Surrogate-model predictions for real and hypothetical materials.

1. amorphous As–Sb–Te–Se (10 at.% As, 30 at.% Sb, 4 at.% Te and 56 at.% Se): ML-DFT (r2SCAN) (remark: a learned potential made the glass) static dielectric constant 25.3
2. CdFe2SiSe4 (I-42m), Fe vacancy hopping, ion charge: 1, path: the easiest: ML-r2SCAN+rVV10 on a learned potential's paths activation energy for migration 0.95 eV
3. orthorhombic dicalcium stannide, Au at the Ca position: ML-r2SCAN with HSE06 band edges (remark: further charges may be stable) (0/−1) defect level above the top of the valence band 0.00 eV
4. Ga5P3Se2O (Pmm2): ML-DFT (r2SCAN) hole mass 0.68 m_e